Estimates, from a fitted model

# ML-estimated band gap E_g [eV]; ML-estimated Debye temperature [K]; ML-estimated rigidity [GPa]; ML-estimated melting point T_m [K]; ML-estimated room-temperature thermal conductivity [W/(m K)]
Ca₃Ta₂AgSe₁₂ [P2₁/c]: 1.3 195 16 1200 0.81
LiZn₂FeO₄: 2.6 474 46 1600 6.8
Lu₀.₉₇Fe₀.₀₃In₃S₆: 1.3 261 27 1400 1.29
NbAg₀.₉Na₀.₁Te₂O₇: 3.1 316 36 1100 1.22
CaCd₅Sb₄ [P-3m1]: 0.22 175 16 970 1.16
Nd₄Ti(SeO)₄: 0.41 276 37 1800 1.54
Cs₂Rb₂TiS₄: 3.1 153 7.5 1100 0.64
Cs₃AlSnSe₅: 2.2 129 7.0 1000 0.467
Al₀.₁Cd₀.₈₉Sb₀.₁₁Te₀.₉: 1.3 165 15 1100 1.15
Al₀.₈In₀.₂As: 2.2 348 39 1600 12.4
Mo0.37W0.63Se1.72S0.28: 1.7 244 36 1500 18.8
AgCdSbS3: 1.9 184 15 900 0.488
LuMgKSe₃: 3.0 210 20 1500 1.70
Li₀.₈K₀.₂F: 11.9 544 32 1000 4.54
Na₂SnTe₃: 1.1 142 7.7 830 0.61
EuBMo₃O₁₂ [C2/c]: 2.9 353 32 1200 2.69
NaBi(TeS3)2: 1.4 186 13 730 0.77
Tl2Se0.4Te0.6Br6 [P4/mnc]: 2.1 119 7.7 680 0.370
MgAg₂Te₁.₉₂S₀.₀₈: 1.2 156 14 1100 0.331
LiMnAl₃InP₅: 1.7 401 37 1500 4.75
Li₂MgTa₂O₇ [Cmcm]: 4.5 478 74 1700 2.26
In₀.₅Ga₁.₅HgSe₄: 1.9 195 20 1100 0.98
CsSnIBr1.84F0.16: 1.6 124 7.7 690 0.325
Cr0.25Mo0.75Bi2I2O11: 2.7 235 23 910 0.93